Estimated by a model fitted to DFT

formula; method; remark; work of separation [J/m²]
Be(0001) deposited on Ta-terminated TaN(0001) (tungsten carbide structure); surrogate r2SCAN+rVV10; this method has passed no lab check, and failed one on pairs that react; 5
Pmc21 AlGaN2(010) [wurtzite (10-10)] on R-3c Ga2O3(10-11); surrogate r2SCAN+rVV10; -; 2.19
SiO2(001) [I-42d]/NaYS2(10-14) stack; surrogate r2SCAN+rVV10; -; 1.23
R-3m HgIn(10-14) on P3121 Te(10-10); surrogate r2SCAN+rVV10; this method failed a lab check: work of separation; 0.76
P63/mmc Ti2AlN(0001) on P63/mmc Li3As(10-10); surrogate r2SCAN+rVV10; this method failed a lab check: work of separation; 1.84
Co2FeAl(111)/Hf2S(0001) stack; surrogate r2SCAN+rVV10; -; 4.58
P42/mnm RuO2(110) on Pm-3m TbHg(110); surrogate r2SCAN+rVV10; -; 4.13
Fm-3m Au(110) on P42/mnm CoGa3(111); surrogate r2SCAN+rVV10; -; 2.33
CoSn2(100)/KPrO2(0001) stack; surrogate r2SCAN+rVV10; this method failed a lab check: work of separation; 0.58
Au(111)/LaRh2(111) stack; surrogate r2SCAN+rVV10; -; 2.76
Pr2O2Te(101)/GeSe(100) stack; surrogate r2SCAN+rVV10; -; 0.5
Fe3O4(111)/hexagonal MoTe2(0001) stack; surrogate r2SCAN+rVV10; this method failed a lab check: work of separation; 0.92
OsAs2(101)/cubic GeTe(110) stack; surrogate r2SCAN+rVV10; -; 1.3
P63/mmc Ti2InN(0001) on Fm-3m K2S(111); surrogate r2SCAN+rVV10; this method failed a lab check: work of separation; 0.51
Cmc21 WP2(010) on P63/mmc Pt2B(0001); surrogate r2SCAN+rVV10; -; 2.37
Co2MnSi(211)/WSe2(0001) stack; surrogate r2SCAN+rVV10; this method failed a lab check: work of separation; 0.78
Fd-3m LuRh2(111) on Pm-3m Cu3Au(111); surrogate r2SCAN+rVV10; -; 3.57
P-3m1 Ta2C(01-11) on Cmcm SnSe(010); surrogate r2SCAN+rVV10; this method failed a lab check: work of separation; 1.67
Im-3m Mo(100) on P4mm BaTiO3(100); surrogate r2SCAN+rVV10; this method failed a lab check: work of separation; 2.69
W2B(101)/ZnAs(010) stack; surrogate r2SCAN+rVV10; this method failed a lab check: work of separation; 2.93
HgIn(10-14)/OsSb2(110) stack; surrogate r2SCAN+rVV10; this method failed a lab check: work of separation; 1.37
CaIn2P2(0001)/Al5C3N(0001) stack; surrogate r2SCAN+rVV10; -; 0.83
R-3m RbLaO2(0001) on Cmcm CaPtO3(010); surrogate r2SCAN+rVV10; -; 1
NbPd3(101)/Ti6Ge5(011) stack; surrogate r2SCAN+rVV10; -; 4.14
Ga(010) deposited on Ta3N5(110) (pseudobrookite structure); surrogate r2SCAN+rVV10; this method failed its lab check; 1.17
TaNi3(010)/Ti(0001) stack; surrogate r2SCAN+rVV10; -; 5.37
Fm-3m Co(110) on C2/m Ni3Sn4(100); surrogate r2SCAN+rVV10; -; 3.42
P63/mmc NiAs(10-10) on P63/mmc V2AlC(0001); surrogate r2SCAN+rVV10; -; 3.65
Fm-3m Au(111) on R-3c CaCO3(0001); surrogate r2SCAN+rVV10; this method failed a lab check: work of separation; 0.54
Fm-3m KH(100) on Pbam Bi2Al4O9(010); surrogate r2SCAN+rVV10; -; 0.43
CuInS2(101)/NaErS2(0001) stack; surrogate r2SCAN+rVV10; -; 0.37
hexagonal Co(10-11)/Ag2SO4(001) stack; surrogate r2SCAN+rVV10; this method failed a lab check: work of separation; 1.43